Calculated results with some random noise added

compound & symmetry & system & functional & remark & result \\
\hline
monoclinic hafnium dioxide & No. 14 & C-on-O substitution complexed with a W-on-Hf substitution & approximate hybrid DFT (HSE06) & C_O–W_Hf can rearrange into a lower defect & binding energy E$_{b}$ for C$_{\mathrm{O}}$′′ + W$_{\mathrm{Hf}}^{×}$ ⇌ (C$_{\mathrm{O}}$-W$_{\mathrm{Hf}}$)′′ (positive if bound) 0.26 eV \\
4H-carborundum & No. 186 & As-on-Si substitution complexed with a Si vacancy & approximate hybrid DFT (HSE06) & As_Si–v_Si can rearrange into a lower defect; v_Si(-4) may not be converged; v_Si can rearrange into a lower defect & binding energy E$_{b}$ for As$_{\mathrm{Si}}^{•}$ + V$_{\mathrm{Si}}$′′′′ ⇌ (As$_{\mathrm{Si}}$-V$_{\mathrm{Si}}$)′′′ (positive if bound) 2.05 eV \\
c-elemental silicon & - & Ge–vacancy pair & approximate hybrid DFT (HSE06) & - & binding energy E$_{b}$ for Ge$_{\mathrm{Si}}^{×}$ + V$_{\mathrm{Si}}$′ ⇌ (Ge$_{\mathrm{Si}}$-V$_{\mathrm{Si}}$)′ (positive if bound) -0.24 eV \\
α-Al2O3 & R-3c & La on Al's site next to a vacancy of O & approximate hybrid DFT (HSE06) & - & binding energy E$_{b}$ for E$_{F}$ at midgap (positive if bound) 1.9 eV \\